| Compound | Theory | Remark | ΔVT [V] |
|---|---|---|---|
| amorphous SiO2/HfO2 with an oxide layer of 75% Ge and 25% Sr | ML-r2SCAN | a learned potential made the glass; this method failed a lab check; the HfO2 is largely crystalline | -0.407 |
| amorphous SiO2/HfO2 with an oxide layer of 50% Dy and 50% Ca, at 10.9×10¹⁴ cations/cm² | ML-r2SCAN | a learned potential made the glass; this method failed a lab check; the HfO2 is largely crystalline | -0.668 |
| amorphous SiO2/HfO2 gate stack with 75% Cs–25% Po oxide dipole layer | ML-r2SCAN | a learned potential made the glass; this method failed a lab check; the HfO2 is largely crystalline | -1.936 |
| amorphous SiO2/HfO2 gate stack with 50% C–50% Tm oxide dipole layer | ML-r2SCAN | a learned potential made the glass; this method failed a lab check; the HfO2 is largely crystalline | -0.335 |
| a-SiO2/a-HfO2 (oxide layer: 50% Tc + 50% Sn, 3.6×10¹⁴ cations/cm²) | ML-r2SCAN | a learned potential made the glass; this method failed a lab check; the HfO2 is largely crystalline | -0.101 |
| amorphous SiO2/HfO2 with an oxide layer of 75% Pm and 25% Y | ML-r2SCAN | a learned potential made the glass; this method failed a lab check; the HfO2 is largely crystalline | -0.521 |
| amorphous SiO2/HfO2 gate stack with 75% Lu–25% Ce oxide dipole layer | ML-r2SCAN | a learned potential made the glass; this method failed a lab check; the HfO2 is largely crystalline | -0.321 |
| amorphous SiO2/HfO2 with an oxide layer of 75% Ga and 25% Ba | ML-r2SCAN | a learned potential made the glass; this method failed a lab check; the HfO2 is largely crystalline | -0.409 |